Surrogate-model predictions

Q: What does estimated hybrid DFT (HSE06) give for a N vacancy adjacent to an Y atom occupying a Ga lattice site in wurtzite GaN?
A: The pairing energy for (Y_Ga-V_N)¹⁻ from Y_Ga⁰ + V_N¹⁻ (positive if bound) is 0.94 eV.

Task: estimate the ML-estimated hybrid DFT (HSE06) result for Crᵢ migration in SiC (space group P6₃mc) (4H, q=+2).
Answer: migration barrier 3.17 eV

Task: estimate the ML-hybrid DFT (HSE06) result for an interstitial K atom adjacent to an As atom occupying an O lattice site in alpha-quartz SiO₂ (space group P3₂21).
Answer: pairing energy for (As_O-Kᵢ)³⁺ from As_O²⁺ + Kᵢ¹⁺ (positive if bound) -0.69 eV

Q: What does surrogate hybrid DFT (HSE06) give for an interstitial Li atom adjacent to an interstitial H atom in ferroelectric orthorhombic HfO₂?
A: The pairing energy for (Hᵢ-Liᵢ)⁰ from Hᵢ¹⁻ + Liᵢ¹⁺ (positive if bound) is 0.42 eV.

Task: estimate the estimated DFT (r2SCAN) result for vacancy-assisted diffusion of substitutional Sb on Mg sites in MgO (space group Fm-3m) (rock-salt, q=+1).
Answer: migration barrier 3.28 eV

Q: What does surrogate hybrid DFT (HSE06) give for a Sc atom occupying an Al lattice site adjacent to a Fe atom occupying an Al lattice site in alpha-Al₂O₃ (space group R-3c)?
A: The pairing energy for (Fe_Al-Sc_Al)¹⁺ from Fe_Al¹⁺ + Sc_Al⁰ (positive if bound) is 0.25 eV.

Task: estimate the estimated hybrid DFT (HSE06) result for an interstitial Be atom adjacent to a Cl atom occupying an O lattice site in baddeleyite (ZrO₂) (remark: shallow levels aren't counted).
Answer: trap level Et − Ev (5+/3+) 0.26 eV